Estimates, from a fitted model

For each compound: ML-estimated φ [electronvolts]; ML-estimated formation energy [eV per atom]
Ce0.94Nd0.06B6 (No. 221) 2.58 -0.55
SnC (tin monocarbide) 4.64 0.49
CH6NGeI3 4.76 -0.28
RuSe1.9S0.05 5.00 -0.57
Al0.1568Si2.872Ti4.968Rh0.0032 3.84 -0.77
CH6NSnF3 4.92 -0.97
Ba2Sc 2.50 0.06
La0.87Sr0.13B5.86 (No. 221) 2.60 -0.53